Estimated by a model fitted to DFT

## fcc Pt(100) on β-WP2(111)
ML-estimated r2SCAN+rVV10 results
work of separation: 3.86 J/m²

## hexagonal Zn(10-10) on rhombohedral In6WO12(0001)
ML-estimated r2SCAN+rVV10 results
remark: this method failed a lab check: work of separation
work of separation: 0.75 J/m²

## hexagonal Re(0001) on cubic RuSi(100)
ML-estimated r2SCAN+rVV10 results
remark: this method failed a lab check: work of separation
work of separation: 4.66 J/m²

## monoclinic Nb2Se(100) on CsCl-type PrCd(110)
ML-estimated r2SCAN+rVV10 results
work of separation: 1.8 J/m²

## Pm-3m ScPt(110) on P41212 MgAs4(100)
ML-estimated r2SCAN+rVV10 results
remark: this method failed a lab check: work of separation
work of separation: 1.51 J/m²

## hexagonal SrPd5(0001) on fcc Co(111)
ML-estimated r2SCAN+rVV10 results
work of separation: 3.3 J/m²

## orthorhombic V3B4(001) on tetragonal AlInP2(100) [zincblende (110)]
ML-estimated r2SCAN+rVV10 results
remark: this method failed a lab check: work of separation
work of separation: 3.02 J/m²

## zinc-blende AlSb(110) on rhombohedral B6As(10-11)
ML-estimated r2SCAN+rVV10 results
work of separation: 2 J/m²

## P63/mcm Zr5Al3C(10-10) on P63/mmc MnSb(10-10)
ML-estimated r2SCAN+rVV10 results
work of separation: 2.33 J/m²

## Fm-3m PtIn2(110) on P-62m NaO(10-10)
ML-estimated r2SCAN+rVV10 results
remark: this method failed a lab check: work of separation
work of separation: 1.09 J/m²

## cubic V3Si(100) on chalcopyrite AgInTe2(001)
ML-estimated r2SCAN+rVV10 results
remark: this method failed a lab check: work of separation
work of separation: 2.44 J/m²

## Rh(111) bonded to YB6(111)
ML-estimated r2SCAN+rVV10 results
remark: this method has passed no lab check, and failed one on pairs that react
work of separation: 3.69 J/m²

## cubic LaB6(111) on hexagonal TiB2(0001)
ML-estimated r2SCAN+rVV10 results
work of separation: 4.08 J/m²

## tetragonal Zr2Ni(110) on hexagonal Mg(0001)
ML-estimated r2SCAN+rVV10 results
work of separation: 2.18 J/m²

## monoclinic LaNbO4(010) on α-CdP2(110)
ML-estimated r2SCAN+rVV10 results
work of separation: 0.65 J/m²

## R-3m SrSn2As2(0001) on Cmcm VB(111)
ML-estimated r2SCAN+rVV10 results
work of separation: 1.28 J/m²